Estimated by a model fitted to DFT

## film of Pb(111) on Ti-terminated 211 MAX-type Ti$_{2}$GaC(0001)
surrogate r²SCAN+rVV10 results
remark: this method has passed no lab check, and failed one on pairs that react
work of separation: 2.79 J/m²

## YGe(010) on top of cubic ZnS(110)
surrogate r²SCAN+rVV10 results
remark: this method failed a lab check: work of separation
work of separation: 1.15 J/m²

## rhombohedral RbLaS2(10-14)/tetragonal manganese(II) fluoride (101) junction
surrogate r²SCAN+rVV10 results
work of separation: 0.63 J/m²

## I41md TaP(001) on Pm-3m TbMg(111)
surrogate r²SCAN+rVV10 results
work of separation: 3.21 J/m²